At the ML-r²SCAN level, the Cu_Ge + Ge_Cu antisite pair in Zr3Cu4Ge2 (P-62m, no. 189) (charge: 0) shows an E_f (close antisite pair) of 1.1 eV.
At the ML-r²SCAN level, Cu and Nb on each other's sites in Cu2Nb2O7 (C2/c) (charge: 0) shows an E_f (close antisite pair) of 2.4 eV.
According to ML-r²SCAN+U, O and Mn on each other's sites in MgMnO3 (P-1) (charge: 0) has an E_f (close antisite pair) of 9.1 eV.
At the ML-r²SCAN+rVV10 level, the Cu_Al + Al_Cu antisite pair in Cu2AlBSe4 (I-4, no. 82) (charge: 0) shows an E_f (close antisite pair) of 0.9 eV.
According to ML-r²SCAN, the Se_S + S_Se antisite pair in In2Se2S (P63/mmc, no. 194) (charge: 0) has an E_f (close antisite pair) of 0.1 eV.
According to ML-r²SCAN, Rh and W on each other's sites in WRhZr (Pnma) (charge: 0) has an E_f (close antisite pair) of 0.8 eV.
According to ML-r²SCAN, Al and Ni on each other's sites in Ni5Al3 (Cmmm) (charge: 0) has an E_f (close antisite pair) of 0.8 eV.
At the ML-r²SCAN level, the Mn_Si + Si_Mn antisite pair in MnSiN2 (Pna21, no. 33) (charge: 0) shows an E_f (close antisite pair) of 2.8 eV.
According to ML-r²SCAN, Mo and Bi on each other's sites in Bi2Te3MoPd (P-6) (charge: 0) has an E_f (close antisite pair) of 3.4 eV.
At the ML-r²SCAN level, Mg and Sb on each other's sites in Mg16Sb7AsN8 (Pbcm) (charge: 0) shows an E_f (close antisite pair) of 2.7 eV.
At the ML-r²SCAN level, the Pt_Mn + Mn_Pt antisite pair in Mn3FePt12O24 (Fmm2, no. 42) (charge: 0) shows an E_f (close antisite pair) of 0.5 eV.
According to ML-r²SCAN, the Zn_Y + Y_Zn antisite pair in Zn3YCoO6 (R-3c, no. 167) (charge: 0) has an E_f (close antisite pair) of 1.1 eV.